Surrogate-model predictions

With ML-estimated r2SCAN, we obtain for I_O with a neighbouring V_O in charge state +3 in ZrSiO4 (zircon-type) a long-range migration barrier of 3.11 eV.
With surrogate r2SCAN, we obtain for the interstitial Mn atom carrying total charge +2 in TiO2 (P42/mnm) (rutile) a migration energy of 0.67 eV.